Ta2CrSe2S4 [R-3, rhombohedral] by ML-r2SCAN+rVV10 -> bulk modulus 43.0 GPa
Si(111) with a Hf5Si3 overlayer, with As segregation by ML-r2SCAN -> specific interface energy γi 0.81 J/m2
monolayer SnS on Ir(111) by ML-r2SCAN+rVV10 with HSE06 band edges (remark: this method failed a lab check) -> φBn 0.96 eV
amorphous Zr74Hf18Al8 oxynitride with 40% N by ML-r2SCAN (remark: a learned potential made the glass) -> static dielectric constant ε0 26.6
ML PtS2 in contact with Bi(01-12) by ML-r2SCAN+rVV10 with HSE06 band edges (remark: this method failed a lab check) -> φBn 0.65 eV
lithium orthoborate [P21/c, monoclinic], boron-on-lithium antisite defect (B_Li), growth conditions giving the lowest defect formation energy by ML-r2SCAN with HSE06 band edges (remark: further charges may be stable) -> defect formation energy E^f for a mid-gap Fermi level 2.59 eV
Sc8B7SbS24 [P-3] by ML-r2SCAN -> ΔHf -1.29 eV atom⁻¹
GaAs/AlAs1−xPx (x = 0.9375) interface (substrate: In0.375Al0.3125Ga0.3125P(110)) by ML-HSE06 + spin-orbit coupling (remark: this method failed a lab check) -> electron barrier from GaAs into AlAs0.0625P0.9375 -0.30 eV
film of La(111) on Zr-terminated SrZrO3(101) by ML-r2SCAN+rVV10 with HSE06 band edges -> φBn 0.73 eV
LaMgNi8B2 (lanthanum magnesium nickel boride) [P6/mmm, hexagonal] by ML-r2SCAN -> room-temperature resistivity 20.4 micro-ohm cm
Li2SrBe2F8 (lithium strontium beryllium fluoride) [R-3m, rhombohedral] by ML-r2SCAN -> hole effective mass 7.9 m₀
CsRb2SnBr5 [I4/mcm] by ML-r2SCAN+U+rVV10 -> conduction-band effective mass 0.73 m₀